Output of a DFT surrogate for possibly hypothetical materials:

Within ML-HSE06, on the structure from r²SCAN, BaZn2F6 (space group C2/m) is found to have an electronic permittivity in HSE06 of 2.1. Within ML-hybrid DFT (HSE06), Li7Be4BiSbP3 (space group P-1) is found to have an electronic permittivity of 9. MgAl2Te2Se2 (space group C2) was studied in ML-r²SCAN and r²SCAN+rVV10, where its electronic permittivity equals 5.7. Within ML-r²SCAN and r²SCAN+rVV10, Cu2ZnIn2S5 (space group I4_1/amd) is found to have an electronic permittivity of 8. Within ML-hybrid DFT (HSE06), CaV3O6 (space group P2_1/c) is found to have an electronic permittivity of 5.7. CdZnSi2Sb4 (space group I-4) was studied in ML-DFT (r2SCAN), where its electronic permittivity equals 15. AsMgAlS4 (space group P4/nnc) was studied in ML-HSE06, on the structure from r²SCAN, where its electronic permittivity in HSE06 equals 5.5. Within ML-hybrid DFT (HSE06), CaNiMo3P12C2O42 (space group P-1) is found to have an electronic permittivity of 2.9. B2GeS4 (space group P2_1/c) was studied in ML-r²SCAN and r²SCAN+rVV10, where its electronic permittivity equals 6.4. Cd2InAlSb2Te2 (space group Pm) was studied in ML-DFT (r2SCAN), where its electronic permittivity by r2SCAN equals 10. ZnSiP2 (space group Pna2_1) was studied in ML-hybrid DFT (HSE06), where its electronic permittivity equals 9. Within ML-DFT (r2SCAN), KRaEuWO6 (space group F-43m) is found to have an electronic permittivity of 4.8. Within ML-hybrid DFT (HSE06), WMo2Se2S4 (space group P-6m2) is found to have an electronic permittivity of 11. Cs2KYAlF9 (space group Fm-3m) was studied in ML-hybrid DFT (HSE06), where its electronic permittivity equals 2.0. Within ML-DFT (r2SCAN), LaY6SbS12 (space group Cm) is found to have an electronic permittivity of 6.7. CuC2N3H2 (space group P-1) was studied in ML-DFT (r2SCAN), where its electronic permittivity by r2SCAN equals 3.6. LiPbRhF6 (space group Aea2) was studied in ML-hybrid DFT (HSE06), where its electronic permittivity equals 2.9. Within ML-r²SCAN and r²SCAN+rVV10, ZnPr2Se2S2 (space group C2) is found to have an electronic permittivity of 7.2. TiTa3CoOs3Sb4 (space group R3m) was studied in ML-hybrid DFT (HSE06), where its electronic permittivity equals 17. TlAsTeO6 (space group P2_13) was studied in ML-r²SCANh, where its electronic permittivity equals 3.8. BaIn2SiS6 (space group P1) was studied in ML-DFT (r2SCAN), where its electronic permittivity equals 5.3. RbLiO (space group P4/nmm) was studied in ML-DFT (r2SCAN), where its electronic permittivity by r2SCAN equals 3.1. RbNa3Li8ZrO8 (space group R-3m) was studied in ML-DFT (r2SCAN), where its electronic permittivity equals 3.0. Within ML-hybrid DFT (HSE06), LuSbAs2Se2S4 (space group P31m) is found to have an electronic permittivity of 11.